Estimates from a network trained on simulations (not first-principles results).

- AgAl2O6 (101) in Pnnm: ML-r2SCAN ionization energy 7.0 eV
- PbAsTe (001) in Pnna: ML-r2SCAN+rVV10 ionization energy 4.8 eV
- zirconium dibromide (0001) in P63/mmc: ML-r2SCAN+D4 ionization energy 3.9 eV
- ordered In0.75Ga0.25Te (102) in I-42m: ML-r2SCAN+rVV10 ionization energy 4.6 eV